Provenance: each value below was estimated by a machine-learned model emulating the named method, and none was calculated or measured. Some random noise has been added.

Going by surrogate HSE06, the defect-defect binding energy for the S_O substitutional defect immediately neighbouring N substituting for O in LaAlO3 (remark: all defects neutral) should be 0.4 eV.
The short answer is that the surrogate HSE06 stepwise interstitial binding energy for the defect in Si made by adding the Ti interstitial to the dopant-decorated vacancy AlV (remark: all defects neutral) is about 2.2 eV.
The entry for the V_O defect in bixbyite In2O3 after capturing the Pd_i defect (remark: all defects neutral) records the surrogate HSE06 defect-pair binding energy as 2.25 eV.
The surrogate r2SCAN prediction for the minimum segregation energy (interface minus semiconductor interior, at the most favourable site) of a single C interstitial at the boundary between SiGe(110) and a film of Cu (remark: an idealized interface) is about -1.6 eV.
In the surrogate r2SCAN+rVV10 description of a layer of Ru(0001) on a substrate of SrO(001) (rock salt structure) with 3/4 ML of N sandwiched between them (remark: this method failed a lab check: a work of adhesion's change between two substrates), the relaxed separation work is 0.5 J/m².
